ML estimates (not calculations).

According to ML-r2SCAN, Sn<sub>2</sub>WSe<sub>6</sub> (P-3m1, trigonal) has a lowest plasma frequency of 0.68 eV. At the ML-r2SCAN level, La3Ga4PdRu (Cm) shows a lowest plasma frequency of 2.37 eV. At the ML-r²SCAN+rVV10 level, BaCaNiGe (R3m, rhombohedral) shows a lowest plasma frequency of 1.27 eV. At the ML-r2SCAN level, Ag<sub>3</sub>ZnAl (P-1, triclinic) shows a lowest plasma frequency of 6.24 eV. According to ML-r2SCAN, Y<sub>2</sub>TiPtIn<sub>4</sub> (Amm2, orthorhombic) has a lowest plasma frequency of 2.15 eV. At the ML-r²SCAN+rVV10 level, PrBaP (I4/mmm, tetragonal) shows a lowest plasma frequency of 1.23 eV. At the ML-r2SCAN level, CaPt<sub>2</sub>Si (Cmcm, orthorhombic) shows a lowest plasma frequency of 3.08 eV. At the ML-r2SCAN level, YNiAuSi2 (I-4m2) shows a lowest plasma frequency of 4.78 eV. According to ML-r2SCAN, Ce<sub>6</sub>In<sub>10</sub>AgRuAu<sub>4</sub> (P1, triclinic) has a lowest plasma frequency of 1.39 eV. According to ML-r2SCAN, Y<sub>3</sub>Pd<sub>7</sub>As<sub>4</sub> (C2/m, monoclinic) has a lowest plasma frequency of 2.04 eV. According to ML-r2SCAN, Mg<sub>4</sub>Au<sub>3</sub>Mn (P4/mmm, tetragonal) has a lowest plasma frequency of 6.23 eV. At the ML-r2SCAN level, Y<sub>12</sub>MgCo<sub>5</sub> (Immm, orthorhombic) shows a lowest plasma frequency of 1.21 eV. At the ML-r2SCAN level, Nd2Zn3Ga (Cm) shows a lowest plasma frequency of 2.63 eV. According to ML-r2SCAN, Ti<sub>4</sub>NZn<sub>2</sub> (I4/mmm, tetragonal) has a lowest plasma frequency of 1.79 eV. According to ML-r2SCAN, Sr10Mg15Ni4Rh6 (C2/m) has a lowest plasma frequency of 2.21 eV. At the ML-r2SCAN level, V3Si2Rh2 (Cc) shows a lowest plasma frequency of 1.51 eV.